Estimates from a network trained on simulations for known or invented materials

ML-r2SCAN+U gives orthorhombic antimony pentoxide (Pnma) an electronic permittivity of 4.03.